| Formula | Functional | γ$_{surf}$ [J/m²] |
|---|---|---|
| α-Gd$_{2}$NCl$_{3}$(010) slab | ML-r²SCAN | 0.25 |